Estimated by a model fitted to DFT

P-421c Pd4Se(100) on I4/mcm Nb5Si3(101)
functional: ML-r2SCAN+rVV10
work of separation: 4.57 J m⁻²

tetragonal NbP(001) on top of hexagonal CuScO2(10-10)
functional: ML-r2SCAN+rVV10
remark: this method failed a lab check: work of separation
work of separation: 2.4 J m⁻²